Surrogate-model predictions

Crystal; Functional; Remark; W_sep [J/m^2]
Pnma PdSi(101) on Amm2 La4O4Se3(100); ML-r2SCAN+rVV10; this method failed a lab check: work of separation; 0.7
Pnma ZrPtGe(100) on Immm V3B4(001); ML-r2SCAN+rVV10; -; 4.1
P-31m Ta2N(11-2-1) on Fd-3m ZrMo2(111); ML-r2SCAN+rVV10; -; 5
orthorhombic Pd₂B(101)/tetragonal IrO₂(100); ML-r2SCAN+rVV10; -; 2.3
tetragonal Hf₂Si(101)/triclinic HfZrO₄(101) [baddeleyite (-101)]; ML-r2SCAN+rVV10; this method failed a lab check: work of separation; 2
tetragonal MnGa(001)/rhombohedral LiCoO₂(101̄4); ML-r2SCAN+rVV10; this method failed a lab check: work of separation; 3.3
Pm-3m Ti3InN(100) on F-43m GaAs(110); ML-r2SCAN+rVV10; this method failed a lab check: work of separation; 2.1
cubic Cu(111)/cubic Ta(111); ML-r2SCAN+rVV10; -; 3.6